{"compound": "Fe4P3S(31-1) surface", "space_group": "Pm", "method": "ML-r2SCAN+rVV10", "surface energy γ [J m⁻²]": 1.61}
{"compound": "K2O(111) [Fm-3m]/Sb2Te3(0001) [R-3m] interface", "method": "ML-r2SCAN+rVV10 with HSE06 band edges", "VBO (K2O − Sb2Te3) [eV]": -0.11}